Surrogate-model predictions for possibly hypothetical materials:

compound  symmetry  system  method  remark  result
cubic Sc6NiSb2  Fm-3m  -  ML-r²SCAN  -  reflectivity for light of wavelength 650 nm 42.6 %
Ti3AlN(100) (Pm-3m)/CaMg2As2(0001) (P-3m1) interface  -  -  ML-r2SCAN+rVV10  -  shortest distance across the interface 2.43 Å
ZnCSbP  Cc  at 300 K  ML-r2SCAN+rVV10  -  κ-weighted median phonon speed 2.98 km s⁻¹
Ta(110) (Im-3m)/LaTaO4(100) (P21/c) interface  -  -  ML-r2SCAN+rVV10  -  dipole-induced potential shift at the interface 2.69 eV
Pt2ZnGa2  P4/mbm  -  ML-r²SCAN  -  Fermi velocity vF (rms) 9.5 ×10⁵ m/s
monoclinic tellurium disulfide  P2  -  ML-r²SCAN  -  vibrational free energy at 1000 K -426 meV atom⁻¹
orthorhombic LaPoI  Pmmn  -  ML-r2SCAN shifted to the HSE06 gap + SOC  -  threshold energy for direct absorption of 10 per micrometer 2.26 eV
tetragonal Ca2Ni4InSn3  P-4m2  -  ML-r²SCAN  -  absorptive part ε2 of the complex permittivity for 633 nm light 11.3
tetragonal Gd2Bi4O9  I4/m  300 K  ML-r²SCAN  -  phonon thermal conductivity for a grain size of 100 nm 1.34 W/mK
tetragonal K2MoOF5  I4mm  -  ML-r2SCAN+U  -  E(VB) − E(VB−1) in the spin channel of the valence-band maximum 2.163 eV
MgGaRhO4  Imma  -  ML-r²SCAN  -  integrated molar absorption coefficient of the strongest IR band 843 km/mol
amorphous titanium zirconium lanthanum oxide (Ti0.86Zr0.08La0.06O1.97)  -  -  ML-r2SCAN+rVV10  a learned potential made the glass  mean bond length ⟨d⟩ 2.010 Å